formula & symmetry & case & functional & remark & result \\
\hline
trigonal PrAlTeO₆ & P3̄1c & - & ML-DFT-r2SCAN & - & bulk modulus B0 155 GPa \\
amorphous SiO2/HfO2 with an oxide layer of Bi & - & - & ML-DFT-r2SCAN & a learned potential made the glass; this method failed a lab check; the HfO2 is largely crystalline & change in threshold voltage -0.72 V \\
GaN/amorphous Al₀.₇Zr₀.₃O₁.₂N₀.₃ interface & - & - & ML-r2SCAN with hybrid band edges & a learned potential made the glass; this method failed a lab check & conduction-band offset ΔEc (Al₀.₇Zr₀.₃O₁.₂N₀.₃ relative to GaN) 1.7 eV \\
AuRu in contact with amorphous ZrO₂ & - & - & ML-DFT-r2SCAN & a learned potential made the glass; this method failed a lab check & effective work function (EWF) 4.7 eV \\
trigonal Ti₆Sn₂O & P3̄m1 & (011̄2) surface & ML-DFT-r2SCAN & - & E_vac − EF 3.9 eV \\
P4/mmm K2PdCl4(100) on R-3c Al2O3(01-12), fit 2 & - & - & ML-r2SCAN+rVV10 & this method failed a lab check & work of separation 0.3 J m-2 \\
V & Im-3m & V migration by the vacancy mechanism, path: the easiest & ML-r2SCAN on a learned potential's paths & - & E_mig 0.5 eV \\
rhombohedral Ba₂NI & R3̄m & - & ML-r2SCAN+rVV10 & - & bulk modulus B0 40 GPa \\